# ML estimates for possibly hypothetical materials (not calculations)

Calculations on the Nb-Hf-Au compound NbHfAu3 [Cmcm, No. 63] with ML-r²SCAN yield a Drude plasma energy ħΩ_p of 3.6 eV. With ML-r²SCAN, we obtain for a dilute Sn solute in fcc Pt an E_sol relative to the pure solute element of -1.4 eV. With ML-HSE06+SOC, we obtain for GaAs0.875P0.125/In0.0625Al0.9375As0.3125P0.6875 on AlAs0.1875P0.8125(001) (remark: this method failed a lab check) a ΔE_v (GaAs0.875P0.125 relative to In0.0625Al0.9375As0.3125P0.6875) of 0.9 eV. With ML-r²SCAN, we obtain for hafnium lanthanum oxynitride glass (Hf0.52La0.48O0.704N0.704) (remark: a learned potential made the glass) a low-frequency dielectric constant of 25. With ML-r2SCAN+rVV10 with HSE06 band edges, we obtain for Va_Mg in magnesium cadmium beryllium selenide (Mg2CdBeSe4) [I-42m, No. 121] (in the growth that favours it most) (remark: further charges may be stable) a defect formation energy at mid-gap of 1.4 eV. With ML-r²SCAN, we obtain for the (10-12) surface plane of barium iridium phosphide (BaIr2P2) [P3221, No. 154] a surface energy per unit area of 1.2 J m⁻². With ML-r2SCAN+rVV10, we obtain for C7H12Li2O11S [P-1, No. 2] a hole eff. mass of 11 mₑ. Calculations on RbK2NaIn4O8 [R-3m] with ML-HSE06 yield an estimated band-gap energy of 3.7 eV. Calculations on amorphous Zr54N36W10 with ML-r²SCAN (remark: a learned potential made the glass; the modulus is about 15% above a fully relaxed glass's) yield a Young's modulus (Y) of 172 GPa. Calculations on Ca3V4SnGe2P2O24 [P-3, No. 147] with ML-r²SCAN yield an estimated band-gap energy of 3.2 eV. Calculations on monolayer HfSe2 on Y(0001) with ML-r2SCAN+rVV10 with HSE06 band edges (remark: this method failed a lab check) yield a barrier height Φ_Bn of 0.2 eV. With ML-r²SCAN, we obtain for hafnium nitride (Hf3N2) [R-3c, No. 167] an intraband plasma energy at the r2SCAN level of 3.2 eV. Calculations on a rhombohedral LiPb(11-20)/cubic Bi12GeO20(110) junction with ML-r2SCAN+rVV10 (remark: this method failed a lab check) yield an interfacial work of separation of 1.1 J m⁻². Calculations on amorphous Se77Si19Sn4 oxide with ML-r2SCAN+rVV10 (remark: a learned potential made the glass) yield an energy of formation from the elements of -1.4 eV atom⁻¹. With ML-r²SCAN, we obtain for the (12-32) surface plane of gallium rhodium oxide (Ga3RhO6) [R-3, No. 148] (from the bulk band edges) an ionization potential of 6.2 eV. With ML-r²SCAN, we obtain for strontium nickel silicide (SrNi4Si4) [P42/nmc, No. 137] a Drude plasma energy ħΩ_p of 3.4 eV.